Estimates from a network trained on simulations for known or invented materials

ML-r2SCAN with HSE06 band edges predicts that a Cs-on-W antisite defect in Cs2RbTa3W3N12 in P2/m, #10 (optimal growth conditions for forming the defect) (remark: further charges may be stable) has a defect formation enthalpy with the Fermi energy at midgap of 5.19 eV.

ML-r2SCAN+rVV10 with HSE06 band edges gives an Y vacancy in SrYAgS3 in Pnma, #62 (optimal growth conditions for forming the defect) (remark: further charges may be stable) a defect formation enthalpy with the Fermi energy at midgap of 1.13 eV.

an ML model of the study of a defect (r2SCAN+rVV10, against HSE06's band edges) gives a Na-for-Hg substitution in HgC20P2F28 in P-1, #2 (remark: further charges may be stable) a defect formation energy for a midgap Fermi level, minimized over the allowed atomic chemical potentials of 0.12 eV.

an ML model of the study of a defect (r2SCAN, against HSE06's band edges, with one trapped carrier's self-interaction removed) predicts that interstitial H in LuNbO4 in C2/c (remark: further charges may be stable) has a defect formation energy for a midgap Fermi level, minimized over the allowed atomic chemical potentials of 0.76 eV.

ML-r2SCAN+rVV10 with HSE06 band edges predicts that H at an interstitial site in 2H ε-GaSe (optimal growth conditions for forming the defect) (remark: further charges may be stable) has a defect formation enthalpy with the Fermi energy at midgap of 1.81 eV.

ML-r2SCAN with HSE06 band edges gives P on Se's site in FeSbSe in P21/c (in the growth that favours it most) (remark: further charges may be stable) a defect formation enthalpy with the Fermi energy at midgap of 0.33 eV.

ML-r2SCAN with HSE06 band edges gives a Nb-for-Ti substitution in MgTiO3 in P21/c, #14 (optimal growth conditions for forming the defect) (remark: further charges may be stable) a defect formation enthalpy with the Fermi energy at midgap of -0.44 eV.

ML-r2SCAN with HSE06 band edges gives a Ga-for-Sn substitution in SnGeO4 in I41md, #109 (optimal growth conditions for forming the defect) (remark: further charges may be stable) a defect formation enthalpy with the Fermi energy at midgap of 0.92 eV.